Estimated by a model fitted to DFT

According to ML-estimated r2SCAN, interstitial cobalt diffusion in ZnO [P63mc] (wurtzite, charge +1) has a rate-limiting migration barrier of 0.75 eV. According to ML-estimated HSE06, Ag migration by the interstitial mechanism in La2O3 [P-3m1] (hexagonal, charge +2) has an activation energy for migration of 0.95 eV. At the estimated r2SCAN level, mobile interstitial Be in the +2 charge state in rhombohedral LaAlO3 shows a migration enthalpy of 1.3 eV. According to ML-estimated r2SCAN, interstitial Fe atoms carrying total charge +2 in anatase TiO2 has a kinetic barrier to long-range diffusion of 0.81 eV. According to ML-r2SCAN, Ni migration by the vacancy mechanism in Al2O3 [R-3c] (corundum, on Al's site, paired with a vacancy of Al, charge -2) has a long-range migration barrier of 2.45 eV. At the ML-estimated r2SCAN level, the H_Ti–V_Ti complex in hcp Ti shows a migration barrier of 0.84 eV. At the estimated r2SCAN level, Cd on Si moving with a neighbouring V_Si in NiSi (orthorhombic) shows a migration barrier of 1.95 eV. According to ML-predicted r2SCAN, vacancy-assisted O on Te sites (with V_Te), q = +2 in CdTe (zinc-blende) has a rate-limiting migration barrier of 1.27 eV. At the ML-estimated r2SCAN level, Cu migration by the interstitial mechanism in SiC [F-43m] (3C, charge 0) shows an energy barrier for diffusion (excluding formation) of 1.28 eV. At the ML-r2SCAN level, vacancy-mediated Cu_N (V_N partner) in rock-salt TiN shows an activation energy for migration of 3.42 eV. According to surrogate r2SCAN, Sb atom at an interstitial site with charge +2 in zinc-blende ZnTe has an energy barrier for diffusion (excluding formation) of 1.02 eV. According to ML-predicted r2SCAN, Re migration by the vacancy mechanism in GaAs [F-43m] (zinc-blende, on Ga's site, paired with a vacancy of Ga, charge -2) has a migration enthalpy of 2.22 eV. At the surrogate r2SCAN level, mobile interstitial Cr [+3] in YOF [R-3m] (rhombohedral) shows an activation energy for migration of 2.2 eV. At the ML-predicted r2SCAN level, In migration by the interstitial mechanism in HfO2 [Pca21] (polar orthorhombic, charge +1) shows a migration enthalpy of 1.66 eV. According to ML-HSE06, Re on Ge moving with a neighbouring V_Ge, q = +2 in germanium has a migration barrier of 1.64 eV. At the ML-r2SCAN level, interstitial Hf, q = +4 in rhombohedral LiTaO3 shows a diffusion barrier of 3.59 eV. According to ML-predicted r2SCAN, the Nb_Zn–V_Zn complex, q = 0 in ZnSe (zinc-blende) has a long-range migration barrier of 1.68 eV. At the ML-r2SCAN level, the -2 state of Hf on the Al site paired with a Al vacancy in AlN [P63mc] (wurtzite) shows a migration barrier of 2.69 eV. At the estimated r2SCAN level, the 0 state of mobile interstitial Se in quartz-type GeO2 shows a diffusion barrier of 0.98 eV. At the surrogate r2SCAN level, Ga on the O site paired with a O vacancy carrying total charge -1 in zircon, ZrSiO4 shows a migration barrier of 3.46 eV. According to ML-r2SCAN, Bi on Si moving with a neighbouring V_Si in NiSi2 (fluorite-type) has a kinetic barrier to long-range diffusion of 1.99 eV. According to ML-predicted r2SCAN, vanadium migration by the interstitial mechanism in InP [F-43m] (zinc-blende, charge 0) has a migration barrier of 1.01 eV. At the estimated r2SCAN level, diffusing Ti interstitials, q = +2 in SnO (tetragonal) shows an activation energy for migration of 0.9 eV. According to surrogate HSE06, the +3 state of Cr_i in Cu2O (cuprite) has a diffusion barrier of 0.78 eV.